ML estimates for materials that may not exist (not simulated directly)

Calculations on Sr4NiO5 (#63) with ML-r2SCAN+U yield a predicted band gap of 2.13 eV.
Calculations on BaRhNiIn5 (Imm2) with ML-r²SCAN yield a predicted band gap of 0.00 eV.